Approximate values from a learned model for possibly hypothetical materials (not calculations).

Compound, Space group, Functional, Remark, Result
RbCs2GdCr2O8, C2, ML-r2SCAN+U, -, conduction-band effective mass 6.1 m_0
KLaSnS4, P21/c, ML-r2SCAN+rVV10, without LO-TO splitting, ω_max(Γ) 387 1/cm